Estimates, from a fitted model

# ML-estimated band gap [eV]; ML-estimated bulk modulus [GPa]; ML-estimated melting point T_m [K]; ML-estimated static dielectric constant; ML-estimated formation enthalpy [eV/atom]
Be0.5Zn0.5O: 5.19 170 2000 8.1 -2.4
Ag0.9Cu0.1Ge2H3S6: 2.39 23 649 8.3 -0.32
KBaAl5O9: 5.84 90 2002 9.7 -3.3
LaP0.8Sb0.2: 0.35 78 2163 27.7 -1.6
Ga0.7Sb1.3Se0.006: 0.52 47 753 24.5 -0.15
Na6.9K0.1Fe3O8: 2.20 60 1210 9.6 -1.7
YZnO2: 3.49 120 1902 12.0 -2.9
Li1.6Rb0.4Se: 3.42 28 1226 7.9 -1.4
CsPr0.8Nd0.2CdTe3: 1.79 19 1300 12.5 -1.2
Al2Bi3Se7I: 1.23 31 1064 32.8 -0.60
Y4I3ClO4: 4.78 38 1645 10.8 -3.1
Al0.1Ga0.9P: 2.28 90 1619 11.0 -0.54
K0.9Rb0.1Li3Se2: 3.47 28 1215 8.1 -1.4
Ga0.4In0.6N: 1.61 150 1738 11.5 -0.32
Ba0.05Sr0.95V3O7: 1.96 33 1538 7.1 -2.7
Ba2Sn0.9Ti0.1ZrO6: 4.21 160 2447 26.8 -3.2
FeWO3: 1.08 170 1668 15.9 -1.8
Tl2Cu2GeS4: 1.80 42 951 16.9 -0.39
Ag3NbSe4: 2.05 23 1089 5.9 -0.45
Te6CdO13: 3.68 44 977 18.7 -1.1
KLi2N: 1.68 30 843 9.7 -0.25
MgBi2Sb2O9: 3.36 120 1451 23.9 -1.7
HC0.9B0.1S: 2.56 9 486 4.39 0.02
HYAs2O7: 5.15 80 1181 9.2 -2.1